# Neural-network predictions for materials that may not exist (not simulated directly)

According to ML-r2SCAN+rVV10, Ta$_{2}$S$_{5}$ (P2$_{1}$/m, monoclinic) has a predicted band gap of 0.0 eV.